Estimates for ideal, clean interfaces

P63/mcm Ti5Si3(10-10) on R-3 MgTiO3(10-14) by ML-r2SCAN+rVV10 (remark: this method failed a lab check: work of separation) → work of separation 2.73 J/m²
P42/mnm RuO2(110) on Fm-3m Cu(110) by ML-r2SCAN+rVV10 → work of separation 1.97 J/m²
Ag(001)/NbC(110) (rock salt structure) stack by ML-r2SCAN+rVV10 (remark: this method has passed no lab check, and failed one on pairs that react) → work of separation 2.37 J/m²
rhombohedral Pt₂Te₃(0001)/monoclinic YTaO₄(010) by ML-r2SCAN+rVV10 (remark: this method failed a lab check: work of separation) → work of separation 0.38 J/m²